| Crystal | Symmetry | Functional | Shear modulus [GPa] |
|---|---|---|---|
| SrGaS3 | No. 15 | ML-r2SCAN+rVV10 | 16.7 |
| Ti29N35 | P-1 | ML-DFT (PBEsol) | 165 |